Surrogate-model predictions

ML-predicted r2SCAN+rVV10 run on Fm-3m TiC(100) on R-3m CuFeO2(01-12) (remark: this method failed a lab check: work of separation) finished: work of separation = 2.22 J/m2
ML-predicted r2SCAN+rVV10 run on cubic ThN(111) with an orthorhombic Cu3Sn(001) overlayer finished: work of separation = 2.64 J/m2
ML-predicted r2SCAN+rVV10 run on bcc Li(110) with a cubic PtAl(100) overlayer finished: work of separation = 2.09 J/m2
ML-predicted r2SCAN+rVV10 run on Fd-3m YIr2(111) on P-6m2 GaSe(0001) (remark: this method failed a lab check: work of separation) finished: work of separation = 1.47 J/m2
ML-predicted r2SCAN+rVV10 run on Pnma PdSi(011) on Pnnm CrB4(100) finished: work of separation = 3.91 J/m2
ML-predicted r2SCAN+rVV10 run on Fm-3m Ag(100) on P-4m2 InGaSb2(100) [zincblende (110)] (remark: this method failed a lab check: work of separation) finished: work of separation = 1.18 J/m2
ML-predicted r2SCAN+rVV10 run on P4/nmm Ta2Se(001) on P213 PtAl(100) finished: work of separation = 0.9 J/m2
ML-predicted r2SCAN+rVV10 run on Fm-3m VH2(110) on Fm-3m MgSe(100) (remark: this method failed a lab check: work of separation) finished: work of separation = 0.83 J/m2
ML-predicted r2SCAN+rVV10 run on hexagonal Ho(0001) with a CsCl-type YbPd(111) overlayer finished: work of separation = 2.88 J/m2
ML-predicted r2SCAN+rVV10 run on cubic Rb2S(110) with an orthorhombic LaScO3(100) overlayer finished: work of separation = 0.9 J/m2
ML-predicted r2SCAN+rVV10 run on Pm-3m ZrRu(100) on F-43m TiCoSb(110) (remark: this method failed a lab check: work of separation) finished: work of separation = 3.58 J/m2
ML-predicted r2SCAN+rVV10 run on Ir(001)/V-terminated V2AlC(0001) interface (remark: this method has passed no lab check, and failed one on pairs that react) finished: work of separation = 6.6 J/m2